{"formula": "Mg3In3Fe3P3Ir2", "sg": "Pnma", "xc": "ML-r²SCAN", "C44 [GPa]": 58}
{"formula": "barium cobalt palladium oxide Ba2CoPdO6", "sg": "#2", "xc": "ML-r²SCAN+U shifted to the HSE06 gap", "zero-frequency electronic birefringence Δn(0)": 0.4}
{"formula": "strontium tin selenide SrSnSe2", "sg": "#173", "xc": "ML-r²SCAN with spin–orbit coupling", "spin-splitting energy ΔE (CB) [meV]": 74}
{"formula": "Cs2K2NpNbF12", "sg": "C2/c", "case": "at 300 K", "xc": "ML-r²SCAN+U", "κL [W/mK]": 0.7}
{"formula": "La12Te7WO40", "sg": "Amm2", "xc": "ML-r²SCAN+U", "largest phonon band gap [cm^-1]": 21}
{"formula": "intermetallic HfTiNbPd", "sg": "#99", "xc": "ML-r²SCAN", "transverse contraction ratio": 0.36}
{"formula": "MgZn2Se2S", "sg": "Cmc21", "case": "P on Se's site", "xc": "ML-r²SCAN+rVV10, against HSE06's band edges", "depth of the deepest CTL from the closest band edge [eV]": 1.0}
{"formula": "magnesium zirconium germanide MgZrGe2", "sg": "#225", "xc": "ML-r²SCAN", "density of electronic states at εF [per eV per atom]": 0.44}
{"formula": "CdSb2S4", "sg": "#12", "xc": "ML-r²SCAN+rVV10", "vibrational free energy at 298 K [meV atom⁻¹]": -28}
{"formula": "K3Rb2Si6Ni4", "sg": "#162", "xc": "ML-r²SCAN", "solar absorptance at zero transmittance [%]": 60}
{"formula": "intermetallic BaCa2Mg3", "sg": "#123", "xc": "ML-r²SCAN", "solar absorptance at zero transmittance [%]": 34}
{"formula": "LaTiGaSi2PRh4", "sg": "#129", "xc": "ML-r²SCAN", "B/G": 2.4}
{"formula": "silver bismuth selenide AgBiSe2", "sg": "#166", "xc": "ML-r²SCAN+rVV10 shifted to the HSE06 gap", "Δn(589 nm)": 0.6}
{"formula": "Hg(OH)Cl", "sg": "#19", "xc": "ML-r²SCAN", "ΔEf with SOC [eV atom⁻¹]": -0.8}
{"formula": "ScGe2Ir2Ru2Rh", "sg": "#123", "xc": "ML-r²SCAN", "D(EF) with spin-orbit interaction [per eV per atom]": 0.50}
{"formula": "intermetallic Ga3PdZn2Al3", "sg": "#123", "xc": "ML-r²SCAN", "lowest bare plasma energy over all polarisations [eV]": 7.1}